Estimates from a network trained on simulations for known or invented materials (not simulated directly)

We ran ML-r2SCAN with HSE06 band edges on a substitutional chromium impurity at the copper site in orthorhombic Cu2SiS3 [Cmc21, #36] (in the growth that favours it most) (remark: further charges may be stable) and found that its defect formation energy with E_F halfway between the VBM and CBM is 1.8 eV.
When the Rh impurity in HCP Co at T = 850 K is calculated with ML-r2SCAN meta-GGA, the segregation free energy at grain boundaries (ΔF_seg) is -0.2 eV.
We ran ML-r2SCAN+rVV10 on I41/amd Mo2N(001) on P63mc ZnO(10-10) (remark: this method failed a lab check) and found that its work of separation is 2.1 J m-2.
When hexagonal Ti4GeGa4N [P63/mmc, #194] is calculated with ML-DFT (PBEsol), the intrinsic resistivity at 300 K is 62 μΩ-cm.